Surrogate-model predictions

surrogate r²SCAN+rVV10 gives a film of Ti(0001) on Ta2C(01−11) (anti-CdI2 structure) (remark: this method has passed no lab check, and failed one on pairs that react) a work of separation (WoS) of 4.41 J/m2. surrogate r²SCAN+rVV10 gives orthorhombic Cu3Ge(100) on top of orthorhombic Zr3AlN(021) a work of interfacial separation of 3.42 J/m2. surrogate r²SCAN+rVV10 predicts that Cmcm ZrTe5(010) on Pmn21 Cu2HgSiSe4(010) (remark: this method failed a lab check: work of separation) has a work of interfacial separation of 0.25 J/m2. surrogate r²SCAN+rVV10 gives hexagonal TiB2(0001) on top of rhombohedral Ba3Nb2O8(01-12) (remark: this method failed a lab check: work of separation) a work of interfacial separation of 1.75 J/m2. surrogate r²SCAN+rVV10 predicts that cubic HfW2(100) on top of cubic PrH2(110) has a work of interfacial separation of 2.69 J/m2. surrogate r²SCAN+rVV10 gives orthorhombic CoGe2(201) on top of cubic ZnSe(110) (remark: this method failed a lab check: work of separation) a work of interfacial separation of 0.69 J/m2. surrogate r²SCAN+rVV10 gives tetragonal Ba2ZnN2(001) on top of triclinic Nb2Se9(010) a work of interfacial separation of 0.82 J/m2. surrogate r²SCAN+rVV10 predicts that a film of CuPd(110) on Al2SiO5(101) (andalusite structure) (remark: this method failed a lab check: a work of adhesion's change between two substrates) has a work of separation (WoS) of 0.82 J/m2. surrogate r²SCAN+rVV10 predicts that trigonal Nd2O2Se(0001) on top of hexagonal InN(0001)A has a work of interfacial separation of 1.83 J/m2. surrogate r²SCAN+rVV10 predicts that δ-TaNi3(001) on top of A15 W(110) has a work of interfacial separation of 5.03 J/m2. surrogate r²SCAN+rVV10 gives cubic YZn(100) on top of tetragonal PtS(101) (remark: this method failed a lab check: work of separation) a work of interfacial separation of 3.62 J/m2. surrogate r²SCAN+rVV10 predicts that I4/mmm In(110) on Fm-3m CeO2(111) (remark: this method failed a lab check: work of separation) has a work of interfacial separation of 0.87 J/m2. surrogate r²SCAN+rVV10 predicts that cubic LaNi2(110) on top of cubic Nb3Pt(110) has a work of interfacial separation of 4.24 J/m2. surrogate r²SCAN+rVV10 gives P4/nmm BiOF(001) on Fm-3m LaN(100) a work of interfacial separation of 1.21 J/m2. surrogate r²SCAN+rVV10 predicts that Cu3Au(111) on MoSi2(001) (molybdenum disilicide structure) (remark: this method has passed no lab check, and failed one on pairs that react) has a work of separation (WoS) of 3.08 J/m2. surrogate r²SCAN+rVV10 gives orthorhombic RuP2(101) on top of trigonal TiS2(0001) a work of interfacial separation of 0.97 J/m2. surrogate r²SCAN+rVV10 predicts that Cd(0001) on BaO(001) (rock salt structure) (remark: this method failed a lab check: a work of adhesion's change between two substrates) has a work of separation (WoS) of 0.66 J/m2. surrogate r²SCAN+rVV10 predicts that I4/mcm Ta2B(001) on Fm-3m LiI(110) (remark: this method failed a lab check: work of separation) has a work of interfacial separation of 0.76 J/m2. surrogate r²SCAN+rVV10 predicts that Mn5Si3-type Ti5Si3(10-10) on top of cubic LaZn(110) has a work of interfacial separation of 2.8 J/m2. surrogate r²SCAN+rVV10 gives Au(111) on AlF3(10−10) (rhombohedral trifluoride structure) (remark: this method failed a lab check: a work of adhesion's change between two substrates) a work of separation (WoS) of 0.22 J/m2. surrogate r²SCAN+rVV10 gives full-Heusler Co2FeAl(110) on top of cubic Mg2Ge(110) (remark: this method failed a lab check: work of separation) a work of interfacial separation of 2.33 J/m2. surrogate r²SCAN+rVV10 predicts that cubic NiMnSb(111) on top of hexagonal K3P(10-10) (remark: this method failed a lab check: work of separation) has a work of interfacial separation of 0.87 J/m2. surrogate r²SCAN+rVV10 predicts that β-DyH2(111) on top of tetragonal TiH2(101) has a work of interfacial separation of 1.66 J/m2. surrogate r²SCAN+rVV10 predicts that CsCl-type YbPd(111) on top of hexagonal NbB2(0001) has a work of interfacial separation of 3.74 J/m2. surrogate r²SCAN+rVV10 gives monoclinic BiVO4(11-1) on top of trigonal La2O3(0001) a work of interfacial separation of 0.72 J/m2. surrogate r²SCAN+rVV10 gives PuBr3-type DyCl3(001) on top of orthorhombic AgCu2PS4(010) a work of interfacial separation of 0.24 J/m2. surrogate r²SCAN+rVV10 predicts that Fddd TiSi2(111) on Pnnm CaCl2(100) (remark: this method failed a lab check: work of separation) has a work of interfacial separation of 0.21 J/m2. surrogate r²SCAN+rVV10 predicts that cubic HfW2(100) on top of rutile-type IrO2(100) has a work of interfacial separation of 6.06 J/m2. surrogate r²SCAN+rVV10 gives Fm-3m DyH2(110) on Pna21 MgGeN2(010) (remark: this method failed a lab check: work of separation) a work of interfacial separation of 1.71 J/m2. surrogate r²SCAN+rVV10 predicts that C2/m HgCdO2(100) on P-4m2 CdZnTe2(100) [zincblende (110)] has a work of interfacial separation of 0.81 J/m2. surrogate r²SCAN+rVV10 gives cubic LaMg2(100) on top of cubic Mg3NF3(100) (remark: this method failed a lab check: work of separation) a work of interfacial separation of 1.05 J/m2. surrogate r²SCAN+rVV10 gives tetragonal Hf2Si(101) on top of tetragonal SrGa4(103) a work of interfacial separation of 2.52 J/m2.